Estimates, from a fitted model

For each compound: ML-estimated band gap [eV]; ML-estimated enthalpy of formation [eV/atom]; ML-estimated dielectric constant
RbPb<sub>2</sub>I<sub>5</sub>: 2.47, -0.86, 19.2
Hg<sub>3</sub>P<sub>0.3</sub>As<sub>0.7</sub>S<sub>4</sub>Cl: 2.47, -0.34, 20.7
Li<sub>2</sub>KSb: 1.49, -0.64, 11.9
AlSb0.14As0.86: 1.84, -0.54, 10.7
SmLuCr<sub>2</sub>NiO<sub>7</sub>: 2.39, -2.83, 17.9
Ba3In2As4: 0.85, -0.97, 18.5
Lu<sub>2</sub>TiZnO<sub>6</sub>: 3.55, -3.28, 23.4
La<sub>0.6</sub>Pr<sub>0.4</sub>As: 0.48, -1.65, 27.2
RbCu<sub>2</sub>Cl<sub>3</sub>: 4.14, -1.23, 6.1
Zr2Ca3O7: 5.49, -3.62, 25.4
AlBi₀.₉₅Sb₀.₀₅Se₃: 1.14, -0.65, 31.3
Cs<sub>2</sub>AgBr<sub>1.7</sub>F<sub>0.3</sub>I: 3.36, -1.54, 7.0
BiOScSe2: 0.64, -1.62, 80
RbErCdTe<sub>3</sub>: 1.79, -1.18, 12.2
Cs2CoO2: 2.39, -1.39, 9.3
KSnSbBr2F10: 3.31, -2.17, 6.2
Cs<sub>2</sub>Sn<sub>0.9</sub>In<sub>0.1</sub>I<sub>5.97</sub>: 1.22, -1.07, 8.2
Mg<sub>0.85</sub>Sn<sub>0.15</sub>O: 4.86, -2.79, 14.7
Al<sub>0.75</sub>Ga<sub>0.25</sub>F<sub>3</sub>: 10.32, -3.71, 5.3
Na<sub>3</sub>Rb<sub>4</sub>B<sub>7</sub>O<sub>14</sub> (#152): 5.68, -2.52, 6.0
Ge<sub>0.05</sub>Sn<sub>0.95</sub>S: 1.14, -0.51, 30.8
SrGd2V4Sn3O20: 2.88, -2.63, 11.0
Cd<sub>0.95</sub>Hg<sub>0.05</sub>Se: 1.51, -0.70, 10.2
SnP<sub>2</sub>O<sub>3</sub>S<sub>3</sub> (#146): 3.33, -1.21, 10.9